Estimates for ideal, clean interfaces

I4/mcm TlInSe₂(100)/P2₁/c GeS₂(001) stack / estimated r2SCAN+rVV10 / ideal work of separation: 0.19 J/m^2
Pm-3m Ni₃Si(100)/P-42₁m BaS₃(001) stack / estimated r2SCAN+rVV10 (remark: this method failed a lab check: work of separation) / ideal work of separation: 3.5 J/m^2
Pnma SrCO3(101) on P42/nmc ZrO2(001) / estimated r2SCAN+rVV10 / ideal work of separation: 0.97 J/m^2
Fd-3m MgCu2(111) on P21/c MoO2(100) / estimated r2SCAN+rVV10 / ideal work of separation: 1.94 J/m^2
P2₁/c MoO₂(10-1)/Pm-3m YMg(110) stack / estimated r2SCAN+rVV10 / ideal work of separation: 3.01 J/m^2
Fm-3m ZrO₂(110)/P4/nmm BiOCl(001) stack / estimated r2SCAN+rVV10 / ideal work of separation: 0.37 J/m^2
Pnma HfSi(110)/I4₁md TaAs(103) stack / estimated r2SCAN+rVV10 / ideal work of separation: 2.35 J/m^2
I4/mmm Pa(101)/I4₁/amd ZrSiO₄(110) stack / estimated r2SCAN+rVV10 (remark: this method failed a lab check: work of separation) / ideal work of separation: 1.94 J/m^2
P6/mmm YSi₂(11-20)/Ibam Ba₂ZnBi₂(110) stack / estimated r2SCAN+rVV10 (remark: this method failed a lab check: work of separation) / ideal work of separation: 0.69 J/m^2
P4/mmm CoPt(100) on Cmcm Pd3S(110) / estimated r2SCAN+rVV10 / ideal work of separation: 3.76 J/m^2
Pnma Ca₃AsN(100)/P2₁3 RuSi(110) stack / estimated r2SCAN+rVV10 / ideal work of separation: 2.13 J/m^2
Co(0001) bonded to cubic perovskite-type SrMoO₃(110) / estimated r2SCAN+rVV10 (remark: this method has passed no lab check, and failed one on pairs that react) / ideal work of separation: 2.04 J/m^2
Pm-3m MgAg(110)/C2/c SrGa₄O₇(001) stack / estimated r2SCAN+rVV10 (remark: this method failed a lab check: work of separation) / ideal work of separation: 1.71 J/m^2
Pa-3 MgTe₂(100)/P6₃/mmc BaNiO₃(11-20) stack / estimated r2SCAN+rVV10 / ideal work of separation: 0.91 J/m^2
Pnnm Ti2Se(010) on I4/m Ti4O5(101) / estimated r2SCAN+rVV10 / ideal work of separation: 3.08 J/m^2
I4/mcm Ta₂Ni(110)/Fm-3m Co(100) stack / estimated r2SCAN+rVV10 / ideal work of separation: 5.32 J/m^2
P4/mcc NbTe₄(100)/P6₂22 NbSi₂(10-10) stack / estimated r2SCAN+rVV10 / ideal work of separation: 1.55 J/m^2
P6₃mc MoN(10-10)/R-3m LiPb(10-11) stack / estimated r2SCAN+rVV10 / ideal work of separation: 1.73 J/m^2
CuZn(110) on SiO2(101) (α-cristobalite structure) / estimated r2SCAN+rVV10 (remark: this method failed a lab check: a work of adhesion's change between two substrates) / ideal work of separation: 0.29 J/m^2
Pnma Cr₃C₂(101)/P6₃/mmc MoS₂(0001) stack / estimated r2SCAN+rVV10 (remark: this method failed a lab check: work of separation) / ideal work of separation: 1.11 J/m^2
Pm-3m HoHg(111)/R-3c Ni₃C(01-12) stack / estimated r2SCAN+rVV10 / ideal work of separation: 3.66 J/m^2
Fm-3m Cu(100)/I-42d CuAlSe₂(101) stack / estimated r2SCAN+rVV10 (remark: this method failed a lab check: work of separation) / ideal work of separation: 1.48 J/m^2
P63/mmc Ti3Al(0001) on P42/n Nb3Si(110) / estimated r2SCAN+rVV10 / ideal work of separation: 4.35 J/m^2
Pd(111) bonded to scheelite-type CaMoO₄(001) / estimated r2SCAN+rVV10 (remark: this method failed a lab check: a work of adhesion's change between two substrates) / ideal work of separation: 0.76 J/m^2